Machine-learning estimates, not calculations

| crystal | method | remark | work of interfacial separation [J m-2] |
|---|---|---|---|
| orthorhombic LaFeO3(100) on a cubic AlAs(100) substrate | ML-estimated r²SCAN+rVV10 | - | 1.18 |
| orthorhombic Co2Si(001) on a hexagonal Mg(10-11) substrate | ML-estimated r²SCAN+rVV10 | - | 2.63 |
| tetragonal HgI2(001) on a rhombohedral RbLaS2(10-14) substrate | ML-estimated r²SCAN+rVV10 | - | 0.34 |
| hexagonal Re(0001) on a hexagonal Sr(0001) substrate | ML-estimated r²SCAN+rVV10 | - | 2.27 |
| P4/mbm YB4(001) on P4/mbm KAlF4(001) | ML-estimated r²SCAN+rVV10 | this method failed a lab check: work of separation | 1.27 |
| TiSi2(010) (Fddd) on a tetragonal MoO2(101) substrate | ML-estimated r²SCAN+rVV10 | - | 2.37 |
| R-3m Y2C(0001) on Pnma HfSi(110) | ML-estimated r²SCAN+rVV10 | - | 2.12 |
| Pnnm FeP2(010) on P3221 SiO2(10-11) | ML-estimated r²SCAN+rVV10 | - | 1.66 |
| hexagonal Sc5Ge3(10-10) on a tetragonal BaTe3(100) substrate | ML-estimated r²SCAN+rVV10 | this method failed a lab check: work of separation | 2.3 |
| cubic LuMg(110) on a hexagonal Ta3AlC2(0001) substrate | ML-estimated r²SCAN+rVV10 | - | 3.37 |
| rhombohedral HgIn(01-12) on an orthorhombic Te2SO7(110) substrate | ML-estimated r²SCAN+rVV10 | this method failed a lab check: work of separation | 0.54 |
| P63/mcm Y5Si3(0001) on R-3m Bi2Te2S(0001) | ML-estimated r²SCAN+rVV10 | this method failed a lab check: work of separation | 2.05 |